amorphous 85.7TiO2–14.3Ta2O5 (mol%); an ML model of a learned potential; density 5.1 g/cm³
amorphous Ga32Mg25Se20S23; an ML model of a learned potential; density 3.7 g/cm³
amorphous As25Sb21Ga15Se39; an ML model of a learned potential; density 5.1 g/cm³
amorphous Ga34Sb7Si10S33Se16; an ML model of a learned potential; density 3.7 g/cm³
amorphous 83GeO2–9.9Ta2O5–7La2O3 (mol%); an ML model of a learned potential; density 4.4 g/cm³
amorphous 55.9SiO2–19.9Al2O3–19.9TiO2–4.3Sc2O3 (mol%); an ML model of a learned potential; density 2.6 g/cm³
amorphous As46Ge8S27Te19; an ML model of a learned potential; density 4.1 g/cm³
amorphous Ga31Si46Te23; an ML model of a learned potential; density 4.4 g/cm³